Approximate values from a learned model for known or invented materials (not first-principles results)

| Crystal | Symmetry | System | Theory | Remark | Result |
|---|---|---|---|---|---|
| magnesium gallium oxide (Mg13Ga2O16) | R-3m, rhombohedral | (10-14) surface plane | ML-DFT (r2SCAN) | - | γ_surf 1.36 J/m2 |
| amorphous Hf69H21N10 (density 2.266 g/cm³) | - | - | ML-r2SCAN+rVV10 | a learned potential made the glass | elastic modulus 126 GPa |
| rubidium palladium fluoride (Rb2PdF4) | C2/m, monoclinic | - | ML-DFT (r2SCAN) | - | modulus of rigidity 10.4 GPa |
| amorphous Al78Zr22 oxynitride with 50% N | - | - | ML-DFT (r2SCAN) | a learned potential made the glass | dielectric constant κ (static) 13.5 |
| a-ZrO2–crystalline AlZrN2 interface | - | - | ML-DFT (r2SCAN) | a learned potential made the glass | unrelaxed interfacial separation energy per unit area 3.22 J/m2 |
| Ca7Nb6O21 | R-3 | neutral Nb vacancy, Nb-rich | ML-DFT (r2SCAN) | - | E_form 2.76 eV |
| amorphous Fe52B36Ta12 | - | - | ML-DFT (r2SCAN) | a learned potential made the glass; the modulus is about 15% above a fully relaxed glass's | elastic modulus 217 GPa |
| junction between Ba0.5Ca0.5Hf0.25Ti0.75O3 and SrSnO3 grown on K0.5Na0.5Ta0.25Nb0.75O3(001) | - | - | an ML model of a dielectric-dependent hybrid with spin–orbit coupling | this method failed a lab check | conduction-band edge of the second layer above that of the first layer 0.29 eV |
| 1L Bi2Te3/AuIn2(111) interface | - | - | ML-r2SCAN+rVV10 with HSE06 band edges | this method failed a lab check | n-SBH -0.75 eV |
| amorphous As45Se27Si15Sb13 | - | - | ML-r2SCAN+rVV10 | a learned potential made the glass | formation energy per atom (E_form) -0.06 eV/atom |
| 1L ZrSe2/Cu3Au(111) interface | - | - | ML-r2SCAN+rVV10 with HSE06 band edges | this method failed a lab check | n-SBH 0.23 eV |
| Ta3Cu2SnSb2As6(001) surface | Pm, monoclinic | - | ML-DFT (r2SCAN) | - | vacuum work function 4.78 eV |